crystal; symmetry; method; remark; highest Γ-point phonon frequency [cm⁻¹]
Mg4Ti5MoO16; P1, no. 1; ML-r²SCAN; without LO-TO splitting; 762
LaIr2In2; Fddd, no. 70; ML-r²SCAN; without LO-TO splitting; 209
Sr6AmO8; Fm-3m; ML-r²SCAN; without LO-TO splitting; 499
InSiTe; R-3m, no. 166; ML-r2SCAN+rVV10; without LO-TO splitting; 428
CaMgMoO5; Imm2, no. 44; ML-r²SCAN; without LO-TO splitting; 902
Li2AgF6; P312, no. 149; ML-r²SCAN; without LO-TO splitting; 563
TiP2Se7; P-1; ML-r²SCAN; without LO-TO splitting; 509
K2Te; Pnma, no. 62; ML-HSEsol; without LO-TO splitting; 135
Nb3V3SbAsO20; Fdd2; ML-r2SCAN0; without LO-TO splitting; 1115
La6Zn7CuSi; Pm-3m, no. 221; ML-r²SCAN; without LO-TO splitting; 187
Ba2Be(BO3)2; C2/m, no. 12; ML-r²SCAN; without LO-TO splitting; 1307
NaBaAsS3; P-3, no. 147; ML-r²SCAN; without LO-TO splitting; 372